Estimated by a model fitted to DFT

Sb(0001) on SrHfO3(001) (orthorhombic perovskite structure) by ML-estimated r2SCAN+rVV10 (remark: this method failed a lab check: a work of adhesion's change between two substrates) => work of separation W_sep 0.45 J m⁻²
Zr(0001)/Mo2B(101) by ML-estimated r2SCAN+rVV10 (remark: this method has passed no lab check, and failed one on pairs that react) => work of separation W_sep 4.75 J m⁻²
VN(100) (Fm-3m)/KN3(001) (I4/mcm) stack by ML-estimated r2SCAN+rVV10 (remark: this method failed a lab check: work of separation) => work of separation W_sep 0.74 J m⁻²
Ga2Te5(101) (I4/m)/TlInS2(10-12) (P63/mmc) stack by ML-estimated r2SCAN+rVV10 => work of separation W_sep 0.44 J m⁻²
W(110) (Pm-3n)/Cs2SnCl6(100) (Fm-3m) stack by ML-estimated r2SCAN+rVV10 (remark: this method failed a lab check: work of separation) => work of separation W_sep 0.54 J m⁻²
W(110) (Im-3m)/TbZn(110) (Pm-3m) stack by ML-estimated r2SCAN+rVV10 => work of separation W_sep 3.64 J m⁻²
ZnSb(001) (Pbca)/Ba2Bi2O5(100) (P21/c) stack by ML-estimated r2SCAN+rVV10 => work of separation W_sep 0.82 J m⁻²
MnPd(101) (P4/mmm)/TiAl3(112) (I4/mmm) stack by ML-estimated r2SCAN+rVV10 => work of separation W_sep 3.22 J m⁻²
RuGa2(111) (Fddd)/GeSe(100) (Pnma) stack by ML-estimated r2SCAN+rVV10 => work of separation W_sep 1 J m⁻²
Tm(10-11) (P63/mmc)/YbHg(110) (Pm-3m) stack by ML-estimated r2SCAN+rVV10 => work of separation W_sep 2.18 J m⁻²
HfO2(010) (Pbca)/Cr2O3(01-12) (R-3c) stack by ML-estimated r2SCAN+rVV10 => work of separation W_sep 3.08 J m⁻²
MgNb2O6(010) (Pbcn)/CaF2(111) (Fm-3m) stack by ML-estimated r2SCAN+rVV10 => work of separation W_sep 0.79 J m⁻²
CoAl(100) (Pm-3m)/V2C(110) (Pbcn) stack by ML-estimated r2SCAN+rVV10 => work of separation W_sep 5.97 J m⁻²
Pt(111)/Ni2B(112) by ML-estimated r2SCAN+rVV10 (remark: this method has passed no lab check, and failed one on pairs that react) => work of separation W_sep 4.08 J m⁻²
Pt(110) (Fm-3m)/ZrPtGe(100) (Pnma) stack by ML-estimated r2SCAN+rVV10 => work of separation W_sep 6.14 J m⁻²
Ta2N(10-10) (P-31m)/TiS3(10-1) (P21/m) stack by ML-estimated r2SCAN+rVV10 (remark: this method failed a lab check: work of separation) => work of separation W_sep 2.64 J m⁻²